Within ML-r2SCAN with HSE06 band edges, Cu on O's site in Li8TaNb7O24 (R3) (in the growth that favours it most) (remark: further charges may be stable) is found to have a formation energy ΔEf with the Fermi level at the center of the bandgap of 1.20 eV.
Ag migration by the vacancy mechanism in Si4Ag3Ge2P7 (P-1) (charge: 2, path: the easiest) was studied in ML-HSE06 on a learned potential's paths, where its migration energy ΔEm equals 0.56 eV.
Within ML-DD-RSH-CAM, In vacancy in InAsTe (Pnma) (remark: further charges may be stable) is found to have a (+1/0) level relative to the valence band maximum of 0.21 eV.
Within ML-HSE06, Ca2Y2Al3AsO12 (P1) is found to have a predicted energy gap of 5.70 eV.
Within an ML model of a dielectric-dependent hybrid with spin–orbit coupling, a potassium tantalate/NaTa₀.₂₅Nb₀.₇₅O₃ heterostructure, pseudomorphic on SrSn₀.₅Ti₀.₅O₃(001) (remark: this method failed a lab check) is found to have a conduction-band edge of the second layer above that of the first layer of -0.24 eV.
Within ML-r2SCAN+rVV10 with HSE06 band edges, bismuth oxyselenide (101) [I4/mmm] grown on zinc germanium phosphide (100) [I4̄2d] is found to have a valence-band edge of the film above that of the substrate of -0.60 eV.
Within ML-r²SCAN, Cs₃TaO₄ (Pnma, #62) is found to have a r2SCAN high-frequency relative permittivity of 2.82.
Within ML-r²SCAN, Nb2VCo4Ni9Sn4 (P1) is found to have an electron-phonon resistivity at 300 K of 97 μΩ cm.